All results below come from a machine-learned surrogate that estimates what the named method would give; none is a calculation or measurement. Some random noise has been added.

Turning to In(101) deposited over a sheet density of 6.0e14 H atoms per cm² on wurtzite-type ZnO(11-20) (remark: not checked against measurements), the surrogate r2SCAN relaxed film-substrate work of separation amounts to 0.5 J/m².
The short answer is that the surrogate r2SCAN+rVV10 relaxed work of separation (cost per unit area of detaching the film, with the impurity on the more favourable face) for an overlayer of Ba(110) on Zr-ended aluminium diboride-type ZrB2(0001) with H at an areal density of 1.9 nm^-2 at the buried interface (remark: this method has passed no lab check, and failed one on pairs that react) is 1.5 J/m².
Going by surrogate r2SCAN+rVV10, the impurity-modified work of separation for Ta(110) on orthorhombic perovskite-type YAlO3(100) with 5.3e14 atoms/cm² of Cl where the two meet (remark: this method failed a lab check: a work of adhesion's change between two substrates) should be 0.40 J/m2.
For reference, the surrogate r2SCAN+rVV10 relaxed interfacial work of separation for an overlayer of Ag(001) on delafossite-type PtCoO2(01-12) with 8.1e14 O atoms per square centimetre at the buried interface (remark: this method has passed no lab check, and failed one on pairs that react) is about 1.7 J/m2.
Density functional theory with surrogate r2SCAN+rVV10 puts the work of separation after relaxation for the Mg(0001)/rock salt-type TiC(001) interface after the addition of Cl impurities at 5.8e14 cm⁻² (remark: this method has passed no lab check, and failed one on pairs that react) at 1.0 J/m².
Property: work of adhesion (energy per area to part the interface into relaxed surfaces, leaving the impurity where the energy is lower); system: Rh(001) on ThO2(111) (fluorite structure) with a sheet density of 1.4e15 B atoms per cm² between them (remark: not checked against measurements); surrogate r2SCAN value: 1.20 J/m2.
In the case of the Ir(111)/O-ended delafossite-type PtCoO2(0001) stack with 8.3e14 atoms/cm² of H between the layers (remark: not checked against measurements), the relaxed work of separation (cost per unit area of detaching the film, with the impurity on the more favourable face) from surrogate r2SCAN is about 0.32 J/m2.
The surrogate r2SCAN prediction for the relaxed separation energy per unit area of Rh(111)/olivine-type BeAl2O4(100) with Mg at an areal density of 8.3 nm^-2 between film and substrate (remark: not checked against measurements) is 2.3 J/m2.
The predicted relaxed adhesion energy (work per area to split the interface, minimized over which surface keeps the impurity) for S-ended Ti2SC(0001) (211 MAX structure) coated with Sb(0001), with 0.43 ML of Ti at the boundary (remark: not checked against measurements), using surrogate r2SCAN, is 0.6 J/m2.
